Estimates, from a fitted model

Each compound, then its ML-estimated band gap [electronvolts]
Sr0.18Ba2.82TmB3O9: 5.88
La3.97Ce0.03Ge3S12 [No. 161]: 2.67
Sr3P3BrO10: 6.72
MnGeSeS2: 2.18
C0.9Ge0.1O: 5.33
SrIr4Al2Ge4: 0.39
K5Co4BBr2O7: 3.07
Zn0.79Hg0.21Se: 1.54
MgAl4H14: 5.13
Mg0.91Zn1.09O2: 4.37
AlCO3 [No. 167]: 6.43
GdH2BrO5: 4.95
Si2Pr3ISe8: 2.16
LaMnO2: 1.62
Mg3Ga6Bi8Te7Se17: 0.81
SrBe2Sb2: 0.75
KTi2Eu0.06Au0.94O6: 2.41
RbPbSnBr5: 3.11
Cu2Zn0.27Mg0.73SnS4: 1.54
InRbO0.85S1.15: 2.97
CoTeF: 1.38
ordered Al0.125In0.875P: 1.67
CsPbI1.48Br1.52: 2.11
Cs2Si0.92Ge0.08Se3: 2.60
Rb2Zr0.97La0.03Cl6: 4.57
InHg4As1.3Br4.7: 2.20
Fe3AgSe2S2: 0.72
Mo0.05W0.95Se2: 1.58
Sn0.21Ge0.79Se: 1.00
CsHg0.4Fe0.6SbSe3: 1.16
SmNbSe4: 1.00
CsLi0.6La2Ag2.4Te5: 1.49